Estimates, from a fitted model

# ML-estimated mean atomic volume [Å³]; ML-estimated Young modulus [GPa]; ML-estimated heat conductivity [W/(cm K)]
Sr4Nd4Mg3PtO15 = 13.66 181 0.0199
Ce2Fe2Bi = 23.5 72 0.0220
Li3PrSb2 = 22.2 76 0.0211
Li2INO3 = 15.24 30.8 0.0116
Br2Se6O11 = 17.11 32.7 0.0197
Cs4Lu2CdCl12 = 30.7 28.8 0.0063
YbC10 (#204) = 9.28 264 0.367
SnZn10Ru8N18 = 11.05 194 0.106
Cr2Fe3Ge3S12 = 18.98 84 0.0182
BaSr2MgGe2O8 = 14.10 133 0.0239
RbCoH3C3O6 = 13.03 35.2 0.0168
CaSm2Mo3PtO14 = 14.33 95 0.0167
NbMnS2 = 16.40 136 0.066
BaZn13O18 = 12.08 122 0.0417
LaLiSiO4 = 12.05 143 0.0308
Ba2GeTe4 = 37.1 28.3 0.0070
Bi2Pd7Cl8 = 22.0 32.2 0.0394
TaCl4O12 = 15.20 27.0 0.0204
PSb2O5 = 15.36 51 0.0227
MgZrTeS2 (#12) = 24.1 61 0.0200
CdH9C4S2Cl3O = 13.79 13.5 0.0103
Cs3Pd2O6 = 21.6 37.6 0.0199
Te3P2S3Cl12 = 29.3 14.0 0.0078
BaY0.61Gd0.39Mn2O5 = 13.08 166 0.0240